Estimated by a model fitted to DFT

{"compound": "diamond cubic Si", "space_group": "Fd-3m", "system": "Ge on Si's site next to O on Si's site", "method": "ML-HSE06", "pair binding energy for EF at the CBM (positive if bound) [eV]": 0.41}